Machine-learning estimates, not calculations

Crystal & Method & Remark & Work of separation [J/m²] \\
\hline
CaPdF$_6$ (01$\bar{1}$2) (R$\bar{3}$) deposited on CaNb$_2$O$_6$ (100) (Pbcn) & ML-r²SCAN+rVV10 & - & 0.93 \\
TiRe (100) (Pm$\bar{3}$m) deposited on Zr$_5$Te$_6$ (10$\bar{1}$1) (P$\bar{3}$m1) & ML-r²SCAN+rVV10 & - & 2.75 \\
Cmcm Pd3S(001) on Pa-3 ZnSe2(110) & ML-r²SCAN+rVV10 & this method failed a lab check: work of separation & 1.67 \\
Pm-3m VTc(100) on Fddd TiGe2(111) & ML-r²SCAN+rVV10 & - & 4.39 \\
Rh (100) (Fm$\bar{3}$m) deposited on Cu$_2$ZnSnS$_4$ (001) (I$\bar{4}$) & ML-r²SCAN+rVV10 & this method failed a lab check: work of separation & 2.19 \\
HfO$_2$ (001) (P4$_2$/nmc) deposited on Ca$_4$P$_2$O (001) (I4/mmm) & ML-r²SCAN+rVV10 & - & 0.94 \\
Ni (100) (Fm$\bar{3}$m) deposited on Rb$_2$CaH$_4$ (001) (I4/mmm) & ML-r²SCAN+rVV10 & this method failed a lab check: work of separation & 0.91 \\
FeCo (110) (Pm$\bar{3}$m) deposited on BaAu$_2$P$_4$ (001) (Fddd) & ML-r²SCAN+rVV10 & this method failed a lab check: work of separation & 2.96 \\
Pm-3m BaNbO3(100) on P4/nmm ZrSiSe(001) & ML-r²SCAN+rVV10 & - & 1.18 \\
ScRh$_3$ (100) (Pm$\bar{3}$m) deposited on CaZrO$_3$ (010) (Pnma) & ML-r²SCAN+rVV10 & this method failed a lab check: work of separation & 2.26 \\
Ba$_{3}$As$_{2}$O$_{8}$ (01$\bar{1}$2) on top of lanthanum chromite (001) & ML-r²SCAN+rVV10 & - & 1.18 \\
Ta$_5$Si$_3$ (101) (I4/mcm) deposited on Pd$_2$B (101) (Pnnm) & ML-r²SCAN+rVV10 & - & 4.19 \\
P63mc MoN(10-10) on P4/mmm CoPt(001) & ML-r²SCAN+rVV10 & - & 3.95 \\
Cmcm ScGe(111) on P63/mmc Ru(10-10) & ML-r²SCAN+rVV10 & - & 3.8 \\
Ti$_2$AlC (0001) (P6$_3$/mmc) deposited on Mo$_2$B (101) (I4/mcm) & ML-r²SCAN+rVV10 & - & 4.83 \\
Fm-3m Ir(111) on R-3c GaF3(01-12) & ML-r²SCAN+rVV10 & this method failed a lab check: work of separation & 0.68 \\
TbHg (110) (Pm$\bar{3}$m) deposited on K$_2$HgO$_2$ (001) (I4/mmm) & ML-r²SCAN+rVV10 & this method failed a lab check: work of separation & 1.56 \\
R-3m RbLaS2(10-14) on Pn-3m SiC2N4(110) & ML-r²SCAN+rVV10 & - & 0.43 \\
Ga (010)/YTaO$_4$ (010) interface & ML-r²SCAN+rVV10 & this method failed a lab check: a work of adhesion's change between two substrates & 0.66 \\
Ni$_3$Ge (111) (Pm$\bar{3}$m) deposited on LuRh$_2$ (111) (Fd$\bar{3}$m) & ML-r²SCAN+rVV10 & - & 4.12 \\
Pd$_4$S (100) (P$\bar{4}$2$_1$c) deposited on Sr$_3$V$_2$O$_8$ (01$\bar{1}$2) (R$\bar{3}$m) & ML-r²SCAN+rVV10 & this method failed a lab check: work of separation & 1.06 \\
Ag$_2$GeS$_3$ (010) (Cmc2$_1$) deposited on YI$_3$ (0001) (R$\bar{3}$) & ML-r²SCAN+rVV10 & - & 0.23 \\
LaH$_2$ (111) (Fm$\bar{3}$m) deposited on YPt$_3$ (100) (Pm$\bar{3}$m) & ML-r²SCAN+rVV10 & - & 3.46 \\
Co$_2$FeSi (100) (Fm$\bar{3}$m) deposited on MoN (10$\bar{1}$0) (P6$_3$mc) & ML-r²SCAN+rVV10 & - & 4.21 \\
Fdd2 Ba3P4(110) on Fm-3m SnF3(100) & ML-r²SCAN+rVV10 & - & 0.97 \\
P63/mmc MnBi(10-10) on F-43m LiAlSi(110) & ML-r²SCAN+rVV10 & this method failed a lab check: work of separation & 1.38 \\
NbN (100) (Fm$\bar{3}$m) deposited on Ga (001) (Cmce) & ML-r²SCAN+rVV10 & - & 1.47 \\
PdCoO$_2$ (01$\bar{1}$2) (R$\bar{3}$m) deposited on Hf$_2$Ge (211) (I4/mcm) & ML-r²SCAN+rVV10 & - & 3.37 \\
TiSi$_2$ (021) (Cmcm) deposited on RbLuO$_2$ (10$\bar{1}$4) (R$\bar{3}$m) & ML-r²SCAN+rVV10 & this method failed a lab check: work of separation & 1.1 \\
P63/mmc BaAgP(0001) on C2/c GdNbO4(22-1) & ML-r²SCAN+rVV10 & - & 1.09 \\
SiO$_2$ (110) (I$\bar{4}$2d) deposited on Sb$_2$Te$_2$Se (0001) (R$\bar{3}$m) & ML-r²SCAN+rVV10 & - & 0.51 \\
Fm-3m TbTe(100) on Cmcm CaTi2O4(021) & ML-r²SCAN+rVV10 & - & 1.68 \\